Please note that all values here are machine-learned estimates of the indicated method's results, not actual calculations or measurements. Some random noise has been added.

For the association energy (neutral pair from neutral constituents, positive = bound) of the Ba–S complex (Ba_{Si}–S_{Ge}) in zincblende GeSi (ordered alloy), surrogate HSE06 yields 3.2 eV.
The surrogate r2SCAN segregation energy (dopant energy at the best interface site minus that inside the semiconductor) for the Sn-on-Si substitution at an interface site in the ErSi/SiGe(100) stack (remark: an idealized interface) is about -0.52 eV.
For the overall cluster binding energy (all species neutral, positive when more stable than the fully separated parts) of a vacant site bordered by three Bi in substitutional positions in diamond-cubic Ge (Fd-3m, #227), surrogate HSE06 yields 4.5 eV.
Modelling Bi on the Si sublattice at the plane of contact between ZrGa and Si(110) (remark: an idealized interface) with surrogate r2SCAN, one finds that the segregation energy (negative when the best interface site is more stable than a site inside the semiconductor) is -1.4 eV.
This section concerns the Mo(110)/Ni2Si(100) stack with S at a coverage of 0.27 ML between the layers (remark: not checked against measurements), whose relaxed separation energy per unit area in surrogate r2SCAN is 1.7 J m⁻².
If you need the best-site segregation energy for an interstitial W atom at the buried interface of Li-covered Ge(111) (remark: an idealized interface), surrogate r2SCAN gives -2.31 eV.
The binding energy (positive if they attract) (between neutral defects) for the tellurium–silicon complex (Te_P–Si_P) in indium(III) phosphide, according to surrogate HSE06, is 1.09 eV.
